Surrogate-model predictions for materials that may not exist:

ML-DFT (r2SCAN) run on Ti6IrGa2 (P-62m) finished: cohesive energy including spin-orbit coupling = 4.95 eV per atom
ML-DFT (r2SCAN) run on ScBaSb (Pnma) finished: cohesive energy including spin-orbit coupling = 3.80 eV per atom
ML-DFT (r2SCAN) run on Ca2Ni3Al (P63/mmc) finished: cohesive energy including spin-orbit coupling = 3.82 eV per atom
ML-DFT (r2SCAN) run on Ca4Mg3Ge (Pmm2) finished: cohesive energy including spin-orbit coupling = 2.38 eV per atom
ML-DFT (r2SCAN) run on Zr3VZn8 (R3m) finished: cohesive energy including spin-orbit coupling = 3.08 eV per atom
ML-DFT (r2SCAN) run on Mg3Pt8Sn (R3m) finished: cohesive energy including spin-orbit coupling = 4.65 eV per atom
ML-r2SCAN+rVV10 run on Cs4RbTl3Pb4Cl16 (I4mm) finished: cohesive energy including spin-orbit coupling = 2.94 eV per atom
ML-r2SCAN+rVV10 run on CaIn2Sb2SeO4 (Ibca) finished: cohesive energy including spin-orbit coupling = 4.19 eV per atom
ML-r2SCAN+rVV10 run on Ca4Sb2N (I4/mmm) finished: cohesive energy including spin-orbit coupling = 3.96 eV per atom
ML-DFT (r2SCAN) run on La10Sn4C3 (I4/mmm) finished: cohesive energy including spin-orbit coupling = 4.99 eV per atom
ML-DFT (r2SCAN) run on PdCu2Pt (Pmmn) finished: cohesive energy including spin-orbit coupling = 4.39 eV per atom
ML-DFT (r2SCAN) run on Ba5I3O15F (P63cm) finished: cohesive energy including spin-orbit coupling = 4.22 eV per atom
ML-r2SCAN+rVV10 run on TlGeTeBr (R-3m) finished: cohesive energy including spin-orbit coupling = 2.73 eV per atom
ML-DFT (r2SCAN) run on Ba3In2Pd2Rh2 (Immm) finished: cohesive energy including spin-orbit coupling = 3.74 eV per atom
ML-DFT (r2SCAN) run on SeOClF (Pca21) finished: cohesive energy including spin-orbit coupling = 2.85 eV per atom
ML-DFT (r2SCAN) run on GaTi32O16 (R3m) finished: cohesive energy including spin-orbit coupling = 5.99 eV per atom